Estimates from a network trained on simulations for real and hypothetical materials (not calculations):

trigonal CaCd₂Sb₂(101̄1) with a monoclinic ZrS₃(001) overlayer
functional: ML-r2SCAN+rVV10
remark: this method failed a lab check
ideal work of separation: 0.4 J m-2

cubic AlSb(110) with a tetragonal Pt₂Si(112) overlayer
functional: ML-r2SCAN+rVV10
remark: this method failed a lab check
ideal work of separation: 1.8 J m-2

rhombohedral Sb₂Te₃(0001) with a rhombohedral HgIn(112̄0) overlayer
functional: ML-r2SCAN+rVV10
remark: this method failed a lab check
ideal work of separation: 0.5 J m-2

tetragonal Co₂B(211) with a monoclinic ZrTe₃(001) overlayer
functional: ML-r2SCAN+rVV10
remark: this method failed a lab check
ideal work of separation: 1.4 J m-2

rhombohedral Ga₂O₃(011̄2) with a cubic Cs₂SnCl₆(110) overlayer
functional: ML-r2SCAN+rVV10
remark: this method failed a lab check
ideal work of separation: 0.3 J m-2

orthorhombic BaAg₂(011) with a hexagonal MoC(101̄0) overlayer
functional: ML-r2SCAN+rVV10
remark: this method failed a lab check
ideal work of separation: 1.8 J m-2

Pm-3m Ti3InN(100) on P21/c As2Se3(010)
functional: ML-r2SCAN+rVV10
remark: this method failed a lab check
ideal work of separation: 2.6 J m-2

rhombohedral In₆WO₁₂(112̄0) with a tetragonal NbBO₄(100) overlayer
functional: ML-r2SCAN+rVV10
remark: this method failed a lab check
ideal work of separation: 1.0 J m-2

orthorhombic Si₂N₂O(010) with a rhombohedral LaAlO₃(112̄0) overlayer
functional: ML-r2SCAN+rVV10
remark: this method failed a lab check
ideal work of separation: 2.6 J m-2

SiO₂(001) [I4̄2d] with a cubic KCl(100) overlayer, fit 2
functional: ML-r2SCAN+rVV10
remark: this method failed a lab check
ideal work of separation: 0.9 J m-2

tetragonal BaMoO₄(001) with a rhombohedral CdCN₂(011̄2) overlayer
functional: ML-r2SCAN+rVV10
remark: this method failed a lab check
ideal work of separation: 0.6 J m-2

cubic Ni(111) with a monoclinic Cu₂SiS₃(010) overlayer, fit 2
functional: ML-r2SCAN+rVV10
remark: this method failed a lab check
ideal work of separation: 2.2 J m-2